Properties predicted by machine learning for possibly hypothetical materials (not simulated directly)

We ran ML-DFT (r2SCAN) on IrBi2Sn2Sc5 (space group P4mm, No. 99) and found that its ρλ figure of merit along the worst transport axis is 63 ×10⁻¹⁶ Ω m².
We ran ML-hybrid DFT (HSE06) on Ga3CaSr2Sb4 (space group P-4m2, No. 115) and found that its predicted band gap in the presence of spin-orbit coupling is 0.00 eV.